Machine-learning estimates, not calculations

tetragonal HfH2(112) on top of antiperovskite Ti3AlN(110) by ML-predicted r2SCAN+rVV10 -> work of separation 3.27 J/m2